Estimates, from a fitted model

compound | ML-estimated highest optical phonon frequency [cm⁻¹]
Li4YbMgF9: 631
Al4SiTe4: 447
zinc cadmium telluride (Zn0.89Cd0.11Te): 190
Fe(ClO3)3: 1169
ScTeBr: 264
aluminum magnesium boride (Al0.712Mg0.178B2): 949
P21/c La4.5Y0.5Ti5O17.05: 792
potassium molybdenum oxide (K3MoO8): 898
sodium rhenium fluoride (Na2ReF6): 640
GdH0.7O1.3: 1171
Bi1.97Sn0.03O3.01: 629
CsAg3(IrO3)2: 676
Tb2SiO5: 985
Bi2Pd2O7: 652
holmium chromium sulfide (HoCr6S8): 374
cesium mercury chloride (CsHg2Cl5) (P2_1/c, No. 14): 356
KSC2: 1888
Yb(CdN3)4: 1850
PdTe2Br: 202
scandium nickel oxide (Sc3NiO): 432
CaTlF3: 403
hafnium cadmium sulfide (HfCdS3): 350
gadolinium thulium germanide (GdTmGe) (I4_1md, No. 109): 189
aluminium arsenite (R-3c, No. 167): 853